Rough figures, taken from calculations and perturbed at random

Calculations on an oxygen divacancy (V_O–V_O) in quartz (silicon dioxide) (space group P3221) with approximate hybrid DFT (HSE06) yield an Eb (positive means attraction) for (V_O–V_O)^- from V_O^- + V_O^0 of 0.63 eV.

With approximate hybrid DFT (HSE06), we obtain for Al on Ga's site next to C on N's site in wurtzite GaN (space group P63mc) an Eb (positive means attraction) for (Al_Ga–C_N)^0 from Al_Ga^0 + C_N^0 of -0.56 eV.

Calculations on a vacancy of Zn next to a vacancy of Zn in zinc-blende ZnS (space group F-43m) with approximate hybrid DFT (HSE06) (remark: v_Zn–v_Zn can rearrange into a lower defect) yield an Eb (positive means attraction) for (V_Zn–V_Zn)^2- from V_Zn^2- + V_Zn^0 of 1.08 eV.

With approximate hybrid DFT (HSE06), we obtain for a pair made of tin on the indium site and fluorine on the oxygen site (Sn_In–F_O) in IGZO (InGaZnO4) (space group P2/m) (compositionally ordered alloy) an Eb (positive means attraction) for Fermi level in the middle of the gap of -0.44 eV.

With approximate hybrid DFT (HSE06), we obtain for a pair made of a hafnium vacancy and tantalum on the hafnium site (V_Hf–Ta_Hf) in ordered Hf0.5Zr0.5O2 (space group Pc) (compositionally ordered alloy) (remark: the host may rearrange around Ta_Hf–v_Hf(+1); v_Hf(0) can rearrange into a lower defect; the host may rearrange around v_Hf(0); v_Hf can rearrange into a lower defect) an Eb (positive means attraction) for (Ta_Hf–V_Hf)^+ from Ta_Hf^+ + V_Hf^0 of 0.32 eV.

With approximate hybrid DFT (HSE06), we obtain for a pair made of zinc on the aluminum site and magnesium on the aluminum site (Zn_Al–Mg_Al) in alpha-aluminum oxide (space group R-3c) an Eb (positive means attraction) for Fermi level at the conduction band minimum of -0.54 eV.

With approximate hybrid DFT (HSE06), we obtain for an oxygen divacancy (V_O–V_O) in cubic yttria (space group Ia-3) an Eb (positive means attraction) for (V_O–V_O)^+ from V_O^0 + V_O^+ of 0.82 eV.

Calculations on a pair made of fluorine in an interstitial position and niobium on the hafnium site (F_i–Nb_Hf) in monoclinic hafnia with approximate hybrid DFT (HSE06) (remark: Nb_Hf–F_i can rearrange into a lower defect; the host may rearrange around F_i(0); F_i can rearrange into a lower defect) yield an Eb (positive means attraction) for (Nb_Hf–F_i)^+ from Nb_Hf^+ + F_i^0 of -0.14 eV.

Calculations on a pair made of titanium on the indium site and carbon on the oxygen site (Ti_In–C_O) in bixbyite indium(III) oxide with approximate hybrid DFT (HSE06) (remark: the host may rearrange around C_O–Ti_In(+5); C_O–Ti_In(+5) may not be converged; the host may rearrange around C_O(+4)) yield an Eb (positive means attraction) for (C_O–Ti_In)^5+ from C_O^4+ + Ti_In^+ of -0.73 eV.

With approximate hybrid DFT (HSE06), we obtain for a pair made of nitrogen on the oxygen site and aluminum on the silicon site (N_O–Al_Si) in hafnon (hafnium orthosilicate) an Eb (positive means attraction) for (Al_Si–N_O)^2- from Al_Si^- + N_O^- of -0.68 eV.

Calculations on a pair made of scandium on the zirconium site and nitrogen on the oxygen site (Sc_Zr–N_O) in monoclinic zirconium dioxide with approximate hybrid DFT (HSE06) (remark: N_O–Sc_Zr(+4) may not be converged; the host may rearrange around Sc_Zr(+1)) yield an Eb (positive means attraction) for Fermi level at the host's own trapped hole's level of 0.96 eV.

Calculations on Al on C's site next to B on C's site in C (space group Fd-3m) with approximate hybrid DFT (HSE06) yield an Eb (positive means attraction) for (Al_C–B_C)^- from Al_C^0 + B_C^- of 0.32 eV.

With approximate hybrid DFT (HSE06), we obtain for a pair made of hydrogen in an interstitial position and lanthanum on the calcium site (H_i–La_Ca) in calcium fluoride (CaF2) (space group Fm-3m) an Eb (positive means attraction) for neutral defects of 4.64 eV.

Calculations on Mg on Si's site next to Si on C's site in 4H-SiC (space group P63mc) with approximate hybrid DFT (HSE06) yield an Eb (positive means attraction) for neutral defects of 1.57 eV.

Calculations on a pair made of a phosphorus-on-indium antisite and nitrogen on the phosphorus site (P_In–N_P) in zincblende indium(III) phosphide (space group F-43m) with approximate hybrid DFT (HSE06) yield an Eb (positive means attraction) for Fermi level in the middle of the gap of 0.01 eV.

Calculations on B on Mg's site next to Na on Mg's site in MgO (space group Fm-3m) with approximate hybrid DFT (HSE06) yield an Eb (positive means attraction) for neutral defects of 5.96 eV.

With approximate hybrid DFT (HSE06), we obtain for a pair made of copper on the gallium site and beryllium on the gallium site (Cu_Ga–Be_Ga) in zincblende gallium(III) arsenide an Eb (positive means attraction) for (Be_Ga–Cu_Ga)^- from Be_Ga^- + Cu_Ga^0 of -0.15 eV.

With approximate hybrid DFT (HSE06), we obtain for a pair made of a lanthanum vacancy and nitrogen on the oxygen site (V_La–N_O) in hexagonal lanthana (remark: the host may rearrange around N_O–v_La(0); the host may rearrange around N_O(+3); N_O(+3) may not be converged) an Eb (positive means attraction) for (N_O–V_La)^0 from N_O^3+ + V_La^3- of 2.55 eV.